Surrogate-model predictions

PtSn₂ (111) on top of strontium fluoride (111) was studied in ML-predicted r2SCAN+rVV10 (remark: this method failed a lab check: work of separation), where its work of separation equals 0.27 J/m². molybdenum disilicide (101) on top of platinum (110) was studied in ML-predicted r2SCAN+rVV10, where its work of separation equals 4.67 J/m². Within ML-predicted r2SCAN+rVV10, ditantalum silicide (112) on top of Sb₂Te (0001) is found to have a work of separation of 2.21 J/m². Within ML-predicted r2SCAN+rVV10, scandium borate (10-11) on top of silver orthosilicate (110) is found to have a work of separation of 1.26 J/m². Within ML-predicted r2SCAN+rVV10, Zr₃O (0001) on top of NdGa₂ (0001) is found to have a work of separation of 3.19 J/m². calcium selenide (100) on top of barium zincate (01-12) was studied in ML-predicted r2SCAN+rVV10, where its work of separation equals 1.18 J/m². Within ML-predicted r2SCAN+rVV10, V₃Sn (110) on top of copper indium sulfide (101) (remark: this method failed a lab check: work of separation) is found to have a work of separation of 3.35 J/m². Fm-3m Ir(111) on I4/mcm Pt3Ge(112) was studied in ML-predicted r2SCAN+rVV10, where its work of separation equals 3.81 J/m². Within ML-predicted r2SCAN+rVV10, P63/mmc Zr(0001) on P42/mnm ZnF2(101) (remark: this method failed a lab check: work of separation) is found to have a work of separation of 2.88 J/m². Within ML-predicted r2SCAN+rVV10, Al-terminated Nb₂AlC (0001) (211 MAX structure) covered by calcium (111) (remark: this method has passed no lab check, and failed one on pairs that react) is found to have a work of separation of 1.84 J/m². Fm-3m MgSe(100) on R-3 BiI3(0001) was studied in ML-predicted r2SCAN+rVV10, where its work of separation equals 0.24 J/m². Within ML-predicted r2SCAN+rVV10, cubic gallium nitride (110) on top of tantalum pentoxide (110) is found to have a work of separation of 1.37 J/m².